Estimated by a model fitted to DFT

With surrogate HSE06, we obtain for a complex of As in place of one Si atom and Cu on the Si site in 4H-SiC in P63mc (remark: shallow levels aren't counted) a position of the +1/0 level above the VBM of 0.17 eV.
With ML-estimated HSE06, we obtain for a nearest-neighbor pair of indium at a hafnium site and iodine substituting for oxygen in m-HfO2 a binding energy (positive if they attract) (Fermi level at mid-gap) of 0.94 eV.
With ML-predicted HSE06, we obtain for Se on O's site next to interstitial Co in m-ZrO2 a neutral complex dissociation energy of 0.35 eV.